Machine-learning estimates, not calculations

Crystal; Symmetry; Case; Functional; Result
monoclinic hafnium dioxide; -; scandium dopant on a hafnium site next to a silicon dopant on a hafnium site; ML-HSE; binding energy for neutral defects (energy released on pairing) 0.68 eV
SiC; F-43m; Cl migration by the vacancy mechanism, 3C, on C's site, paired with a vacancy of C, charge 0; surrogate r²SCAN; migration barrier 3.72 eV